Predictions of a model fitted to DFT (not calculations).

With ML-r²SCAN, we obtain for Ac2O2Te in I4/mmm, No. 139 (remark: without LO-TO splitting) a top zone-centre optical mode of 410 cm^-1.
With ML-r²SCAN+rVV10, we obtain for TlYCdSe3 in Cmcm, No. 63 (remark: without LO-TO splitting) a top zone-centre optical mode of 214 cm^-1.
Calculations on PdGa2Te4 in I4/m, No. 87 with ML-r²SCAN (remark: without LO-TO splitting) yield a top zone-centre optical mode of 228 cm^-1.
Calculations on Zn5I2O12 in P312, No. 149 with ML-r²SCAN (remark: without LO-TO splitting) yield a top zone-centre optical mode of 765 cm^-1.
With ML-PBE0, we obtain for RbYRu2O6 in R-3 (remark: without LO-TO splitting) a top zone-centre optical mode of 677 cm^-1.
Calculations on Sr2ZrSnSi2O10 in P-1, No. 2 with ML-r²SCAN (remark: without LO-TO splitting) yield a top zone-centre optical mode of 973 cm^-1.
Calculations on SrLa10Y6O25 in P63/mmc, No. 194 with ML-r²SCAN (remark: without LO-TO splitting) yield a top zone-centre optical mode of 637 cm^-1.
With ML-r²SCAN, we obtain for K2AgF3 in Immm, No. 71 (remark: without LO-TO splitting) a top zone-centre optical mode of 302 cm^-1.
Calculations on NiMo2W2S8 in R3m with ML-r²SCAN+rVV10 (remark: without LO-TO splitting) yield a top zone-centre optical mode of 460 cm^-1.
Calculations on In6Ga3CuF16 in Fmmm, No. 69 with ML-r²SCAN (remark: without LO-TO splitting) yield a top zone-centre optical mode of 533 cm^-1.
Calculations on RhSn2 in P-3m1, No. 164 with ML-r²SCAN (remark: without LO-TO splitting) yield a top zone-centre optical mode of 181 cm^-1.
Calculations on Ba2GaSbO in P21/m, No. 11 with ML-r²SCAN (remark: without LO-TO splitting) yield a top zone-centre optical mode of 473 cm^-1.
With ML-r²SCAN, we obtain for CdMn2O4 in I41/a, No. 88 (remark: without LO-TO splitting) a top zone-centre optical mode of 639 cm^-1.
With ML-r²SCAN+rVV10, we obtain for MgP2 in Pna21, No. 33 (remark: without LO-TO splitting) a top zone-centre optical mode of 467 cm^-1.
With ML-PBEsol+U, we obtain for LiBa7Fe2Ti3Nb3O24 in R3m (remark: without LO-TO splitting) a top zone-centre optical mode of 817 cm^-1.
With ML-r²SCAN+rVV10, we obtain for SrC6N2H4OCl in Ima2 (remark: without LO-TO splitting) a top zone-centre optical mode of 3436 cm^-1.
With ML-r²SCAN+rVV10, we obtain for FeTiAsSe2 in C2/m, No. 12 (remark: without LO-TO splitting) a top zone-centre optical mode of 305 cm^-1.
Calculations on Cs2Ba3Bi4 in P21/c, No. 14 with ML-r²SCAN (remark: without LO-TO splitting) yield a top zone-centre optical mode of 137 cm^-1.
With ML-r²SCAN, we obtain for CeO2 in Fm-3m, No. 225 (remark: without LO-TO splitting) a top zone-centre optical mode of 443 cm^-1.
Calculations on Mn7Ge7H5C3N23 in R-3, No. 148 with ML-r²SCAN (remark: without LO-TO splitting) yield a top zone-centre optical mode of 3312 cm^-1.
With ML-r²SCAN, we obtain for NbOF3 in P212121, No. 19 (remark: without LO-TO splitting) a top zone-centre optical mode of 931 cm^-1.
With ML-HSE06, we obtain for LiAgTiSe3 in R3c, No. 161 (remark: without LO-TO splitting) a top zone-centre optical mode of 349 cm^-1.
With ML-r²SCAN, we obtain for GdYSiO5 in C2/c, No. 15 (remark: without LO-TO splitting) a top zone-centre optical mode of 947 cm^-1.
With ML-r²SCAN, we obtain for KNaGe2O5 in P21/c (remark: without LO-TO splitting) a top zone-centre optical mode of 897 cm^-1.